Estimated by a model fitted to DFT

Formula	Symmetry	System	Method	Remark	Result
rutile SnO₂	P4₂/mnm	substitutional N impurity at the O site neighboring a substitutional Si impurity at the Sn site (NO–SiSn)	ML-estimated HSE06	shallow levels aren't counted	trap level E_t − E_v (3+/2+) 1.2 eV
wurtzite BeO	-	substitutional N impurity at the O site neighboring a substitutional Ta impurity at the Be site (NO–TaBe)	ML-estimated HSE06	shallow levels aren't counted	trap level E_t − E_v (2+/1+) 4.4 eV
GaN	-	substitutional C impurity at the Ga site neighboring a substitutional Y impurity at the Ga site (CGa–YGa)	ML-HSE06	shallow levels aren't counted	trap level E_t − E_v (1+/0) 3.04 eV
zircon-type HfSiO₄	-	substitutional Fe impurity at the Hf site neighboring a substitutional Zn impurity at the Hf site (FeHf–ZnHf)	ML-estimated HSE06	shallow levels aren't counted	trap level E_t − E_v (2+/1+) 0.05 eV
diamond cubic Si	Fd-3m	Ag on Si's site next to F on Si's site	ML-predicted HSE06	shallow levels aren't counted	trap level E_t − E_v (1+/0) 0.69 eV
monoclinic HfO2	P21/c	Sc on Hf's site next to interstitial Mn	ML-estimated HSE06	shallow levels aren't counted	trap level E_t − E_v (1-/2-) 4.7 eV
h-BN	P63/mmc	interstitial Li next to interstitial vanadium (V, which isn't a vacancy)	estimated HSE06	shallow levels aren't counted	trap level E_t − E_v (0/1-) 5.47 eV
GaP	-	substitutional F impurity at the P site neighboring a P-site vacancy (FP–VP)	ML-estimated HSE06	shallow levels aren't counted	trap level E_t − E_v (0/1-) 1.39 eV
hexagonal La2O3	P-3m1	Cd on La's site next to W on La's site	estimated HSE06	shallow levels aren't counted	trap level E_t − E_v (3-/4-) 4.92 eV
hexagonal GeO₂	-	substitutional Hf impurity at the Ge site neighboring a vanadium interstitial	ML-predicted HSE06	shallow levels aren't counted	trap level E_t − E_v (1+/0) 4.55 eV
sinoite (Si₂N₂O)	-	substitutional Se impurity at the O site neighboring a substitutional Te impurity at the O site (SeO–TeO)	ML-HSE06	shallow levels aren't counted	trap level E_t − E_v (2+/1+) 0.93 eV
HfZrO4	Pc	W on Hf's site next to a vacancy of O, an ordered alloy	surrogate HSE06	shallow levels aren't counted	trap level E_t − E_v (2-/4-) 5 eV
β-Ga₂O₃	-	substitutional As impurity at the Ga site neighboring an O-site vacancy (AsGa–VO)	ML-estimated HSE06	shallow levels aren't counted	trap level E_t − E_v (4+/2+) 1.67 eV
2H-WSe₂	P6₃/mmc	substitutional Be impurity at the W site neighboring a W-site vacancy (BeW–VW)	ML-predicted HSE06	shallow levels aren't counted	trap level E_t − E_v (2-/3-) 1.2 eV
alpha-quartz SiO₂	P3₂21	substitutional Al impurity at the Si site neighboring a substitutional Li impurity at the Si site (AlSi–LiSi)	ML-predicted HSE06	shallow levels aren't counted	trap level E_t − E_v (0/1-) 2.34 eV
2H-WS₂	-	substitutional Be impurity at the W site neighboring a substitutional Ta impurity at the W site (BeW–TaW)	surrogate HSE06	shallow levels aren't counted	trap level E_t − E_v (0/1-) 0.12 eV
wurtzite AlN	P63mc	Zn on Al's site next to interstitial Be	estimated HSE06	shallow levels aren't counted	trap level E_t − E_v (1+/1-) 4.53 eV
ZnGaInO₄	P2/m	substitutional Mg impurity at the Ga site neighboring a substitutional Sn impurity at the In site (MgGa–SnIn), an ordered alloy	ML-HSE06	shallow levels aren't counted	trap level E_t − E_v (1+/0) 0.11 eV
wurtzite ZnO	P63mc	vacancy of O next to interstitial N	estimated HSE06	shallow levels aren't counted	trap level E_t − E_v (1+/1-) 2.36 eV
MgO	-	substitutional As impurity at the Mg site neighboring a F interstitial (As_Mg–Fᵢ)	estimated HSE06	shallow levels aren't counted	trap level E_t − E_v (1+/0) 2.98 eV
zincblende BAs	-	substitutional Ta impurity at the B site neighboring a Cu interstitial (Ta_B–Cuᵢ)	surrogate HSE06	shallow levels aren't counted	trap level E_t − E_v (3+/2+) 0.15 eV
cubic In₂O₃	-	substitutional Mo impurity at the In site neighboring a N interstitial (Mo_In–Nᵢ)	ML-HSE06	shallow levels aren't counted	trap level E_t − E_v (2+/1+) 2.07 eV
β-Si3N4	P63/m	Ga on Si's site next to Y on Si's site	estimated HSE06	shallow levels aren't counted	trap level E_t − E_v (1+/0) 0.15 eV
alpha-Al₂O₃	R3̄c	substitutional F impurity at the O site neighboring a substitutional Sb impurity at the Al site (FO–SbAl)	surrogate HSE06	shallow levels aren't counted	trap level E_t − E_v (1-/3-) 7.2 eV